Within ML-r2SCAN+rVV10, glassy Si0.63Al0.21B0.12Na0.04O1.77 (remark: a learned potential made the glass) is found to have a Young's modulus of 64 GPa.